Throughout this document, values are a machine-learned model's estimates of what the named functional would produce, not calculations or measurements. Some random noise has been added.

With exchange and correlation described by ML-predicted HSE06, the binding energy (energy released when two neutral defects form a neutral pair) for F at an interstitial site directly beside the Mg-on-Cd substitution in zinc-blende CdTe is 1.3 eV.
For the segregation energy (dopant energy at the best interface site minus that inside the semiconductor) of one Al atom in place of a host Si atom sitting between the amorphous Y2O3 film and the Si(001) surface (remark: an idealized interface; a learned potential made the glass), ML-predicted r2SCAN yields about -0.9 eV.
We report the ML-predicted r2SCAN work of separation for the K(110)/C-ended W2C(110) (ζ-Fe2N structure) interface after the addition of H at a dose of 2.5e14 cm^-2 (remark: not checked against measurements) as about 1.44 J/m2.
The short answer is that the ML-predicted r2SCAN segregation energy (final minus initial energy as the dopant leaves the semiconductor interior for the best interface site) for the PtGe/Si(001) interface with an extra S atom between lattice sites (remark: an idealized interface) is -3.42 eV.
Applied to Ag substituting for Si as a nearest neighbour of Sr at a site normally held by Si in SiGe, ordered as zinc blende (the real alloy is random), ML-predicted HSE06 gives the pairing energy (isolated neutral defects minus neutral pair, positive if bound) as about 0.9 eV.
With exchange and correlation described by ML-predicted r2SCAN, the interfacial segregation energy for Nb at an interstitial site placed at the NiSi-on-SiGe(110) interface (remark: an idealized interface) is -1.6 eV.
In this work, the segregation energy (final minus initial energy as the dopant leaves the semiconductor interior for the best interface site) for the Mg/Si(001) interface with substitutional Se on the Si site (remark: an idealized interface) at the ML-predicted r2SCAN level is -3.08 eV.
For Cr(110) deposited over Mg at 1/2 monolayer coverage on wurtzite-type ZnO(10-10) (remark: not checked against measurements), the relaxed separation work (lower of the values for leaving the impurity on the film or on the substrate) expected from ML-predicted r2SCAN is 1.95 J/m².
In the ML-predicted HSE06 description of Y on a host lattice site and the Hf interstitial in adjacent positions in the germanium lattice, the binding energy (separated minus paired, all defects neutral) is 2.44 eV.
The relaxed work of separation (impurity left on the energetically preferred surface) that ML-predicted r2SCAN assigns to Sb(0001) in contact with matlockite-type LaOBr(001) across an interface containing Cl at 4.4 atoms per nm² (remark: not checked against measurements) is 0.12 J/m2.
The ML-predicted HSE06 value of the binding energy (separated minus paired, all defects neutral) for the nearest-neighbour configuration of interstitial F and the Ta_i defect in cuprite Cu2O is about 2.8 eV.
Note that the ML-predicted HSE06 neutral-state binding energy for a defect pair in SiGe with F occupying one Si site next to a single Sc interstitial is 2.73 eV.
If you need the defect-pair binding energy (all species neutral, positive for attraction) for the nearest-neighbour configuration of a single Pd interstitial and one Li atom in an interstitial position in silicon, ML-predicted HSE06 gives 0.9 eV.
